Estimates for ideal, clean interfaces

## P6/mmm ThIr5(11-21) on Pnma GaO2H(100)
estimated r²SCAN+rVV10 results
remark: this method failed a lab check: work of separation
work of separation: 1.13 J m⁻²

## P63/mmc WB2 (0001) with a Fm-3m ZrB12 (111) overlayer
estimated r²SCAN+rVV10 results
work of separation: 8.35 J m⁻²